TiPt₂Ga₂ [Pmmn] by ML-r2SCAN => Re(ε) at 633 nm 4